Rough figures, taken from calculations and perturbed at random

With approximate r²SCAN, we obtain for diffusion of the C_{O}-V_{O} complex in hafnium oxide in P2_1/c, no. 14 (monoclinic, net charge 0) a migration energy along [0 1 0] of 2.47 eV.